Surrogate-model predictions

Cmcm YGe3(001) on R-3m Ti8C5(0001); ML-predicted r²SCAN+rVV10; interfacial work of separation 3.44 J m-2
Cmcm NiB (111)/Pm-3m NbRh3 (100) interface; ML-predicted r²SCAN+rVV10; interfacial work of separation 4.5 J m-2
P-6m2 TaN (11-20)/I-4 Ti3Ge (101) interface; ML-predicted r²SCAN+rVV10; interfacial work of separation 4.2 J m-2
Pnma NiSi (011)/Pnma Nb2C (100) interface; ML-predicted r²SCAN+rVV10; interfacial work of separation 4.67 J m-2
P-4m2 InGaAs2 (100) [zincblende (110)]/F-43m ErAuSn (110) interface; ML-predicted r²SCAN+rVV10; interfacial work of separation 1.52 J m-2
Fm-3m Au (111)/Cmcm CaAg (001) interface; ML-predicted r²SCAN+rVV10; interfacial work of separation 2.39 J m-2
Cmcm BaPd (010)/P63/mmc Lu (10-10) interface; ML-predicted r²SCAN+rVV10; interfacial work of separation 1.62 J m-2
Pm-3m YB6(110) on Fm-3m RbF(100); ML-predicted r²SCAN+rVV10 (remark: this method failed a lab check: work of separation); interfacial work of separation 1 J m-2
Fm-3m Ag (100)/Pmmn RuB2 (110) interface; ML-predicted r²SCAN+rVV10; interfacial work of separation 2.54 J m-2
C2/c Pd5B2(100) on P63/mmc PtSn(10-10); ML-predicted r²SCAN+rVV10; interfacial work of separation 2.48 J m-2
Fm-3m SrO (100)/P3121 Te (10-10) interface; ML-predicted r²SCAN+rVV10; interfacial work of separation 0.43 J m-2
Pm-3m LaZn (100)/P63mc ZnO (10-10) interface; ML-predicted r²SCAN+rVV10 (remark: this method failed a lab check: work of separation); interfacial work of separation 2.05 J m-2